Al₈Bi₈Cu₁₄S₃₃Sr₂ in I4̄2m | ML-r2SCAN+rVV10 and r2SCAN | ν of the strongest IR band: 426 cm^-1
CdCl₄Na₂ in Pbam | ML-DFT-r2SCAN | ν of the strongest IR band: 159 cm^-1
PrLaSe3 in Cmcm | ML-r2SCAN+rVV10 and r2SCAN | ν of the strongest IR band: 143 cm^-1
Ag₃MgO₈Sb₃Te₄Zn₂ in P1̄ | ML-DFT-r2SCAN | ν of the strongest IR band: 552 cm^-1
Na2Li4Zn3O6 in Cmc21 | ML-DFT-r2SCAN | ν of the strongest IR band: 451 cm^-1
GeO₄Ti in I4̄m2 | ML-DFT-r2SCAN | ν of the strongest IR band: 488 cm^-1
Be₂Cu₂O₃S in P2₁ | ML-DFT-r2SCAN | ν of the strongest IR band: 748 cm^-1
CMnNa₃O₇P in P2₁ | ML-r2SCAN+U and HSE06 | ν of the strongest IR band: 1442 cm^-1